Formula & Space group & Functional & Reflectance at 450 nm [%] \\
\hline
ThSc3Pt8 & R3m & ML-r2SCAN & 59 \\
monoclinic TiNb$_4$S$_4$ & C2/m, no. 12 & ML-r2SCAN+rVV10 & 48 \\
monoclinic Rh$_2$Au$_3$Zn$_4$ & C2/m, no. 12 & ML-r2SCAN & 50 \\
tetragonal Lu$_2$NiSb$_2$ & I-42d, no. 122 & ML-r2SCAN+rVV10 & 42 \\
tetragonal NiZnPd$_4$ & I4/mcm, no. 140 & ML-r2SCAN & 59 \\
Ti6B2N & P42/mnm & ML-r2SCAN & 49 \\
rhombohedral La$_3$Pd$_2$Pt$_2$Rh$_3$ & R-3m, no. 166 & ML-r2SCAN & 53 \\
monoclinic Cu$_3$IrO$_5$ & P2/m, no. 10 & ML-r2SCAN & 27 \\
trigonal Mg$_3$AgRhC & P3m1, no. 156 & ML-r2SCAN & 57 \\
ZrTiNi2Ta2Zn2 & P-4m2 & ML-r2SCAN & 51 \\
tetragonal Ba$_5$Ga$_8$B$_{20}$Rh$_{12}$ & I-4, no. 82 & ML-r2SCAN & 47 \\
tetragonal Cu$_4$Sb$_4$Al & I4/mmm, no. 139 & ML-r2SCAN & 65 \\